Calculated results with some random noise added

We ran approximate r2SCAN on C_O with a neighbouring V_O, q = 0 in litharge-type SnO and found that its kinetic barrier to long-range diffusion (within the (0 0 1) plane) is 1.15 eV. We ran approximate HSE06 on a complex of sulfur at an oxygen site and an extra, interstitial lithium atom in m-HfO2 (remark: S_O–Li_i(+7) may not be converged; the host may rearrange around S_O–Li_i(+7); the host may rearrange around S_O(+6); S_O(+6) may not be converged; a level of S_O–Li_i may be missing) and found that its binding energy (positive if they attract) (S_O(+6) + Li_i(+1) → S_O–Li_i(+7)) is -0.83 eV. We ran approximate HSE06 on nitrogen on the silicon site next to the silicon vacancy in silicon and found that its binding energy (positive if they attract) (Fermi level at mid-gap) is 2.97 eV. We ran approximate HSE06 on the Ge_Si-S_C pair in 4H-SiC and found that its pair binding energy for a Fermi level at the conduction band's bottom is 0.09 eV. We ran approximate HSE06 on a vacancy of Te next to a vacancy of Te in zinc-blende CdTe (F-43m) and found that its E(+4/+2) − E_VBM is 0.83 eV. When the Al_Hf-La_Hf complex in Hf0.5Zr0.5O2 in hafnia's polar orthorhombic form, with Hf and Zr in alternate (001) planes is calculated with approximate HSE06 (remark: the host may rearrange around Al_Hf–La_Hf(+2); the host may rearrange around Al_Hf–La_Hf(+1)), the thermodynamic +2/+1 level above the valence band is 0.58 eV. We ran approximate HSE06 on B on the Si site paired with a F atom at an interstitial site in quartz (SiO2) (P3221) (remark: B_Si–F_i(0) can rearrange into a lower defect; B_Si–F_i can rearrange into a lower defect; F_i can rearrange into a lower defect) and found that its E_B (neutral) is 2.29 eV. When interstitial Hf atoms in the +2 charge state in ZnSe (zinc-blende) is calculated with approximate r2SCAN, the migration barrier (in all three dimensions) is 0.55 eV. We ran approximate HSE06 on Zr on Sc's site next to a vacancy of O in bixbyite Sc2O3 and found that its binding energy (positive if they attract) (Zr_Sc(-1) + v_O(-1) → Zr_Sc–v_O(-2)) is 0.28 eV. We ran approximate HSE06 on the Al_C-As_C pair in C (Fd-3m) and found that its E_C − ε(+2/+1) is 5.36 eV. We ran approximate HSE06 on Ge on Al's site next to Ge on Al's site in alpha-Al2O3 and found that its binding energy (positive if they attract) (between neutral defects) is 1.1 eV. When Zn substituting for Ga next to the Ca_Ga substitutional defect in wurtzite GaN is calculated with approximate HSE06 (remark: the host may rearrange around Ca_Ga–Zn_Ga(+1)), the position of the +1/-1 level above the VBM is 0.51 eV.